Mg₃Br₇Cl [P3m1] | ML-r²SCAN+U+rVV10 | enthalpy of formation: -1.4 eV/atom
Al0.4375Ga0.5625As0.9375Sb0.0625/Al0.125Ga0.875As on GaAs(001) | ML-HSE06 + spin-orbit coupling (remark: this method failed a lab check) | valence band step from the second layer to the first layer: 0.0 eV
Nb, Ga at infinite dilution | ML-r²SCAN | impurity solution energy relative to its pure element: -0.8 eV
LaCu2F8 [I-4] | ML-r²SCAN | predicted band-gap energy: 0.0 eV